Surrogate-model predictions

* cubic boron arsenide, Zr at the B position next to Ti at the B position: ML-estimated DFT-HSE06 pairing energy for (Ti_B-Zr_B)^{+2} from Ti_B^{+1} + Zr_B^{+1} (isolated defects minus complex) -0.23 eV
* cubic yttria, Hf at the Y position next to Fe at the Y position: estimated DFT-HSE06 pairing energy for (Fe_Y-Hf_Y)^{+3} from Fe_Y^{+2} + Hf_Y^{+1} (isolated defects minus complex) -0.35 eV
* rutile GeO2 (P42/mnm), N on O's site next to interstitial K: surrogate DFT-HSE06 pairing energy for (N_O-K_i)^{+1} from N_O^{0} + K_i^{+1} (isolated defects minus complex) 0.06 eV
* 2H-tungsten diselenide, Mo at the W position next to Mg at the W position: surrogate DFT-HSE06 pairing energy for (Mg_W-Mo_W)^{-3} from Mg_W^{-3} + Mo_W^{0} (isolated defects minus complex) -0.13 eV
* monoclinic hafnia, N at the O position next to Fe at the Hf position: ML-estimated DFT-HSE06 pairing energy for neutral pair from neutral constituents (isolated defects minus complex) 1.63 eV
* α-quartz SiO2 (P3221), Re on Si's site next to a vacancy of O: surrogate DFT-HSE06 pairing energy for (Re_Si-V_O)^{-1} from Re_Si^{-1} + V_O^{0} (isolated defects minus complex) 1.72 eV
* wurtzite aluminum nitride, Y at the Al position next to Sn at the Al position: ML-predicted DFT-HSE06 pairing energy for neutral pair from neutral constituents (isolated defects minus complex) 0.18 eV
* cubic gallium(III) arsenide, Hf at the Ga position next to Cu at the Ga position: ML-predicted DFT-HSE06 pairing energy for neutral pair from neutral constituents (isolated defects minus complex) 1.55 eV
* wurtzite gallium(III) nitride (P6_3mc), Ga vacancy next to Mg at the Ga position: surrogate DFT-HSE06 pairing energy for EF at the VBM (isolated defects minus complex) 1.01 eV
* CaF2 (Fm-3m), Nb on Ca's site next to Zn on Ca's site: ML-predicted DFT-HSE06 pairing energy for (Nb_Ca-Zn_Ca)^{+3} from Nb_Ca^{+3} + Zn_Ca^{0} (isolated defects minus complex) 0.49 eV
* IGZO (P2/m), Sn at the Ga position next to Re at the Zn position, an ordered alloy: ML-predicted DFT-HSE06 pairing energy for (Re_Zn-Sn_Ga)^{+1} from Re_Zn^{+1} + Sn_Ga^{+1} + e⁻ (isolated defects minus complex) -0.32 eV
* cubic indium(III) phosphide (F-43m), Se at the P position next to Li at the In position: ML-predicted DFT-HSE06 pairing energy for (Li_In-Se_P)^{0} from Li_In^{-1} + Se_P^{+1} (isolated defects minus complex) 0.74 eV
* tungstenite (tungsten disulphide) (P6_3/mmc), La at the W position next to B at the W position: ML-DFT-HSE06 pairing energy for (B_W-La_W)^{0} from B_W^{0} + La_W^{0} (isolated defects minus complex) 1.88 eV
* CuAu-I ordered InGaAs2 (P-4m2), Mg on Ga's site next to Sn on In's site, an ordered alloy: surrogate DFT-HSE06 pairing energy for EF at the VBM (isolated defects minus complex) 0.28 eV
* ceria (cerium dioxide) (Fm-3m), interstitial Cu next to Mo at the Ce position: estimated DFT-HSE06 pairing energy for (Mo_Ce-Cu_i)^{-2} from Mo_Ce^{-1} + Cu_i^{-1} (isolated defects minus complex) 1.06 eV
* cassiterite (stannic oxide), Sc at the Sn position next to In at the Sn position: ML-DFT-HSE06 pairing energy for neutral pair from neutral constituents (isolated defects minus complex) 0.73 eV
* α-aluminum oxide, W at the Al position next to Se at the O position: surrogate DFT-HSE06 pairing energy for neutral pair from neutral constituents (isolated defects minus complex) 0.69 eV
* B3 aluminum arsenide, interstitial F next to interstitial Cu: ML-DFT-HSE06 pairing energy for neutral pair from neutral constituents (isolated defects minus complex) 2.48 eV
* bixbyite indium(III) oxide, Te at the O position next to Sn at the In position: surrogate DFT-HSE06 pairing energy for EF at the CBM (isolated defects minus complex) 0.07 eV
* diamond cubic silicon, native Si interstitial next to interstitial H: ML-predicted DFT-HSE06 pairing energy for neutral pair from neutral constituents (isolated defects minus complex) 2.33 eV
* 4H-silicon carbide, Ti at the Si position next to Li at the Si position: surrogate DFT-HSE06 pairing energy for (Li_Si-Ti_Si)^{0} from Li_Si^{0} + Ti_Si^{0} (isolated defects minus complex) 0.11 eV
* tetragonal SrTiO3 (I4/mcm), Mg on Ti's site next to Sn on Ti's site: ML-DFT-HSE06 pairing energy for (Mg_Ti-Sn_Ti)^{0} from Mg_Ti^{0} + Sn_Ti^{0} (isolated defects minus complex) 0.05 eV
* wurtzite zinc(II) oxide, Ta at the Zn position next to Sr at the Zn position: surrogate DFT-HSE06 pairing energy for (Sr_Zn-Ta_Zn)^{+1} from Sr_Zn^{0} + Ta_Zn^{+1} (isolated defects minus complex) 0.09 eV
* beta-silicon nitride (P6_3/m), P at the Si position next to Hf at the Si position: estimated DFT-HSE06 pairing energy for (Hf_Si-P_Si)^{+1} from Hf_Si^{0} + P_Si^{+1} (isolated defects minus complex) 0.27 eV
* monoclinic ZrO2 (P21/c), Li on Zr's site next to interstitial N: estimated DFT-HSE06 pairing energy for (Li_Zr-N_i)^{-5} from Li_Zr^{-3} + N_i^{-2} (isolated defects minus complex) -0.95 eV
* h-boron nitride, Ta at the B position next to Mo at the B position: estimated DFT-HSE06 pairing energy for (Mo_B-Ta_B)^{-1} from Mo_B^{-1} + Ta_B^{0} (isolated defects minus complex) 1.85 eV
* zircon (ZrSiO4), interstitial Cu next to F at the O position: estimated DFT-HSE06 pairing energy for (F_O-Cu_i)^{+2} from F_O^{+1} + Cu_i^{+1} (isolated defects minus complex) -0.18 eV
* diamond (carbon), interstitial H next to a substitutional P impurity: ML-predicted DFT-HSE06 pairing energy for neutral pair from neutral constituents (isolated defects minus complex) 2.38 eV
* zinc blende gallium(III) phosphide (F-43m), interstitial H next to Sn at the Ga position: ML-estimated DFT-HSE06 pairing energy for neutral pair from neutral constituents (isolated defects minus complex) 2.04 eV
* rutile titania, Y at the Ti position next to Sc at the Ti position: estimated DFT-HSE06 pairing energy for neutral pair from neutral constituents (isolated defects minus complex) 0.45 eV
* zinc blende ZnSe, interstitial H next to Ca at the Zn position: ML-estimated DFT-HSE06 pairing energy for neutral pair from neutral constituents (isolated defects minus complex) 0.15 eV
* molybdenite (molybdenum disulphide) (P6_3/mmc), interstitial Fe next to Be at the Mo position: ML-predicted DFT-HSE06 pairing energy for EF at midgap (isolated defects minus complex) 2.43 eV